Estimated by a model fitted to DFT

Formula, Symmetry, System, Method, Result
bixbyite In2O3, -, P_O-N_i pair, ML-estimated HSE06, binding energy of the complex formed via P_O(+3) + N_i(+2) → P_O–N_i(+5) 0.76 eV
α-quartz SiO2, -, 1NN complex of substitutional Li on the Si site with substitutional Zr on the Si site, ML-HSE06, binding energy (positive if they attract) (Fermi level at the valence band's top) 1.64 eV
zinc-blende SiGe, -, "Ni on the Ge sublattice and a vacancy left by a missing Si atom on neighbouring sites, an ordered alloy", surrogate HSE06, binding energy for Ni_Ge(0) + v_Si(-1) → Ni_Ge–v_Si(-1) 1.62 eV
rhombohedral perovskite LaAlO3, -, Hf on La's site next to Ti on La's site, ML-estimated HSE06, binding energy (positive if they attract) (Fermi level at the valence band's top) 0.05 eV
wurtzite GaN, -, Ge occupying one Ga site in the first coordination shell of the Ga-on-N substitution, ML-predicted HSE06, energy gain upon Ga_N(+2) + Ge_Ga(+1) → Ga_N–Ge_Ga(+3) -0.54 eV
rutile SnO2, -, 1NN complex of substitutional In on the Sn site with the Si-on-Sn substitution, ML-HSE06, binding energy (positive if they attract) (Fermi level at the conduction band's bottom) 0.2 eV
rock-salt MgO, -, Li in an interstitial position adjacent to vanadium in an interstitial position, ML-DFT-HSE06, binding energy of the complex (positive if bound) for (Li_{i}-vanadium_{i})⁴⁺ from Li_{i}⁺ + vanadium_{i}³⁺ -1 eV
rutile (TiO2), -, complex of Nb on the Ti site and Sr on the Ti site, ML-estimated HSE06, pair binding energy (Nb_Ti(+1) + Sr_Ti(-2) → Nb_Ti–Sr_Ti(-1)) 0.09 eV
"Hf0.5Zr0.5O2 in hafnia's polar orthorhombic form, with Hf and Zr in alternate (001) planes", -, vacant Hf site and Li at a site normally held by Zr side by side, ML-HSE06, Fermi-level-dependent binding energy at the conduction band's bottom -1.28 eV
monoclinic HfO2, -, B occupying one Hf site directly beside one Co atom in an interstitial position, ML-HSE06, energy gain upon B_Hf(-1) + Co_i(0) → B_Hf–Co_i(-1) 1.52 eV
β-Si3N4, -, nearest-neighbor pair of C substituting for N and a B atom occupying a Si site, estimated HSE06, complex binding energy with E_F at mid-gap -0.59 eV
wurtzite ZnO, P63mc, C_Zn-N_i pair, estimated HSE06, binding energy at E_F = mid-gap 2.62 eV